Estimated by a model fitted to DFT

Formula	Functional	Remark	Work of separation [J/m²]
MoSi2 (001) deposited on LaNi2 (100)	estimated r²SCAN+rVV10	-	3.59
P63/mmc Er(10-11) on P63/mmc WS2(0001)	estimated r²SCAN+rVV10	this method failed a lab check: work of separation	1.63
WSi-terminated W5Si3 (110) (W5Si3 type)/Cu (111) interface	estimated r²SCAN+rVV10	this method has passed no lab check, and failed one on pairs that react	3.85
P63/mmc Ta3AlC2(0001) on Pnma TcP3(100)	estimated r²SCAN+rVV10	this method failed a lab check: work of separation	4.95